Surrogate-model predictions for real and hypothetical materials (not simulated directly)

Within ML-r²SCAN+rVV10, Tl2AgAsSe4 [P-1] (temperature: 300) is found to have a mean lattice thermal conductivity with one isotope of each element at 300 K by the Boltzmann equation in r2SCAN of 0.280 W/(m K).
monoclinic Sr4As2O [No. 11] (at a temperature of 300 K) was studied in ML-r2SCAN, where its isotopically pure lattice thermal conductivity equals 1.30 W/(m K).
inverse perovskite Sr3GeO [No. 62] was studied in ML-r2SCAN, where its mean lattice thermal conductivity with one isotope of each element at 300 K by the Boltzmann equation in r2SCAN equals 1.94 W/(m K).
Within ML-r2SCAN, triclinic K10Te5S5Br2 [No. 1] (at a temperature of 300 K) is found to have an isotopically pure lattice thermal conductivity of 0.43 W/(m K).
MnCo2O4 [Fd-3m] (at 300 K) was studied in ML-r²SCAN+U, where its isotopically pure lattice thermal conductivity equals 48 W/(m K).
monoclinic Si11As7 [No. 10] (at a temperature of 300 K) was studied in ML-r2SCAN, where its isotopically pure lattice thermal conductivity equals 24.4 W/(m K).
tetragonal yttrium arsenate [No. 141] (temperature: 300) was studied in ML-r2SCAN, where its mean lattice thermal conductivity with one isotope of each element at 300 K by the Boltzmann equation in r2SCAN equals 13.2 W/(m K).
Ge2SbRhSeS2 [P1] was studied in ML-r2SCAN, where its mean lattice thermal conductivity with one isotope of each element at 300 K by the Boltzmann equation in r2SCAN equals 9.3 W/(m K).
Within ML-r2SCAN, Be8TeSe7 [F-43m] (at 300 K) is found to have an isotopically pure lattice thermal conductivity of 78 W/(m K).
Within ML-r2SCAN, tetragonal InPC2 [No. 122] is found to have a mean lattice thermal conductivity with one isotope of each element at 300 K by the Boltzmann equation in r2SCAN of 59 W/(m K).
Within ML-r2SCAN, C7H8N2O2 [P-1] (at 300 K) is found to have an isotopically pure lattice thermal conductivity of 1.87 W/(m K).
Within ML-r2SCAN, cubic rubidium hexabromostannate [No. 225] (at a temperature of 300 K) is found to have an isotopically pure lattice thermal conductivity of 0.40 W/(m K).
Within ML-r2SCAN, fresnoite-type barium titanium germanate [No. 100] (at a temperature of 300 K) is found to have an isotopically pure lattice thermal conductivity of 1.27 W/(m K).
HoAgTe2 [P3m1] (at 300 K) was studied in ML-r²SCAN+rVV10, where its isotopically pure lattice thermal conductivity equals 0.86 W/(m K).
Within ML-r²SCAN+rVV10, orthorhombic Rb2SnO2S [No. 63] (at a temperature of 300 K) is found to have an isotopically pure lattice thermal conductivity of 1.63 W/(m K).
Within ML-r2SCAN, monoclinic CaScZn3CuS6 [No. 6] is found to have a mean lattice thermal conductivity with one isotope of each element at 300 K by the Boltzmann equation in r2SCAN of 2.23 W/(m K).